Estimated by a model fitted to DFT

{"compound": "zinc-blende SiGe", "system": "Feᵢ-V_{Ge} pair, alloy in an ordered configuration", "method": "ML-estimated HSE06", "remark": "shallow levels aren't counted", "transition level above valence band (0/-1) [eV]": 0.42}
{"compound": "diamond (C)", "system": "Liᵢ-Mg_{C} pair", "method": "estimated HSE06", "binding energy (positive if they attract) (Mg_C(-2) + Li_i(+1) → Mg_C–Li_i(-1)) [eV]": 4.25}
{"compound": "sapphire (Al₂O₃)", "system": "Li_{Al}-C_{O} pair", "method": "ML-HSE06", "binding energy (positive if they attract) (C_O(0) + Li_Al(-2) → C_O–Li_Al(-2)) [eV]": 0.1}
{"compound": "monoclinic HfO₂", "system": "Oᵢ-Na_{Hf} pair", "method": "surrogate HSE06", "remark": "shallow levels aren't counted", "transition level above valence band (-3/-5) [eV]": 3.2}
{"compound": "wurtzite ZnO", "space_group": "P63mc", "system": "interstitial Li next to interstitial Mn", "method": "estimated HSE06", "binding energy (positive if they attract) (Li_i(+1) + Mn_i(0) + e⁻ → Li_i–Mn_i(0)) [eV]": 0.27}
{"compound": "beta-Si₃N₄", "system": "Si_{N}-Na_{Si} pair", "method": "ML-HSE06", "remark": "shallow levels aren't counted", "transition level below conduction band (+3/+2) [eV]": 4.8}
{"compound": "bulk 2H-WSe₂", "space_group": "#194", "system": "interstitial ruthenium (Ruᵢ) diffusion, 2+ charge state", "method": "surrogate r2SCAN", "migration barrier [eV]": 1.53}
{"compound": "tetragonal ZrO₂", "space_group": "#137", "system": "carbon–vacancy pair moving on the oxygen sublattice, 2+ charge state", "method": "ML-r2SCAN", "migration barrier [eV]": 1.41}
{"compound": "wurtzite GaN", "system": "Beᵢ-La_{Ga} pair", "method": "ML-estimated HSE06", "binding energy (positive if they attract) (between neutral defects) [eV]": 0.44}
{"compound": "cuprite Cu₂O", "space_group": "#224", "system": "interstitial silicon (Siᵢ) diffusion, 4+ charge state", "method": "ML-predicted r2SCAN", "migration barrier [eV]": 1.15}
{"compound": "α-quartz SiO₂", "system": "Nb_{Si}-Al_{Si} pair", "method": "estimated HSE06", "binding energy (positive if they attract) (Al_Si(-1) + Nb_Si(-1) → Al_Si–Nb_Si(-2)) [eV]": -0.83}
{"compound": "2H-WS₂", "space_group": "#194", "system": "Mg_{W}-Lu_{W} pair", "method": "ML-predicted HSE06", "binding energy (positive if they attract) (Fermi level at mid-gap) [eV]": 0.12}